HTmSe2 datasheet
ML-estimated atomic volume (typ.): 23 Å³
Cu5Ni4 datasheet
ML-estimated formation enthalpy (typ.): 0.04 eV/atom
HfTl3Cu4Se6 datasheet
ML-estimated E_g (typ.): 0.99 eV
LaFeAsO0.96F0.04 (P4/nmm, #129) datasheet
ML-estimated bulk modulus (typ.): 85 GPa
Ca2Ga8Co datasheet
ML-estimated Debye temperature (typ.): 305 K
AlB3 datasheet
ML-estimated elastic constant c11 (typ.): 440 GPa
Ca3TeO6 datasheet
ML-estimated static dielectric constant (typ.): 11.9
Ge2Se3O8 datasheet
ML-estimated highest zone-center phonon frequency (typ.): 846 wavenumbers